The following values are all machine-learning estimates of the named functional's results, rather than calculations or measurements. Some random noise has been added.

Entry for the bismuth–carbon complex (Bi_Ga–C_N) in GaN: estimated HSE06 pairing energy for neutral defects (positive = bound) = about 3.9 eV.
Estimated HSE06 predicts the binding energy Eb (positive = bound) for neutral pair from neutral constituents for As on Zn's site next to interstitial O in ZnTe (F-43m) to be about 2.2 eV.
The estimated HSE06 result for the association energy for neutral defects (energy cost of separating the pair) of Ge on Zr's site next to Na on Zr's site in monoclinic ZrO2 (P21/c) is -0.53 eV.
The complex binding energy (neutral pair from neutral constituents, > 0 is attractive) that estimated HSE06 assigns to C on P's site next to interstitial C in zinc-blende InP (F-43m) is 3.2 eV.
If estimated HSE06 is used for the first-neighbour pair formed by one F atom adsorbed on the sheet and a single Si atom replacing S in monolayer WS₂, the resulting complex binding energy (sum of the two neutral formation energies minus that of the neutral pair) is 3.90 eV.
Using estimated HSE06, we find that the pairing energy (neutral defects, energy released on pairing) for Bi on O's site next to interstitial Co in alpha-quartz GeO2 (P3121) is 3.1 eV.
Going by estimated HSE06, the binding energy (positive if they attract) (between neutral defects) for a H-for-S substitution neighboring a Sc-for-Mo substitution in 2H-moly disulfide should be 1.1 eV.
The entry for the Mo-O pair ($\mathrm{Mo_{i}}$–$\mathrm{O_{S}}$) in cubic zinc(II) sulfide records the estimated HSE06 binding energy (positive if they attract) (between neutral defects) as about 0.9 eV.
With exchange and correlation described by estimated HSE06, the binding energy for C at a site normally held by Se in the first coordination shell of the Mo vacancy in monolayer MoSe₂ (remark: all defects neutral) is 1.3 eV.
The entry for Si on O's site next to Si on Zr's site in monoclinic ZrO2 (P21/c) records the estimated HSE06 binding energy (positive if they attract) (between neutral defects) as 1.9 eV.
The binding energy of the complex for neutral pair from neutral constituents (positive means attraction) for interstitial N next to interstitial Nb in hexagonal La2O3 (P-3m1), according to estimated HSE06, is about 5.0 eV.
